Surrogate-model predictions

When an interstitial Be atom adjacent to an interstitial Li atom in m-HfO2 is calculated with ML-HSE06 (remark: shallow levels aren't counted), the trap level E_t − E_v (+/-) is 5.15 eV.

When B on C's site next to interstitial Cr in 4H-SiC (space group P63mc) is calculated with estimated HSE06 (remark: shallow levels aren't counted), the trap level E_t − E_v (+/0) is 1.86 eV.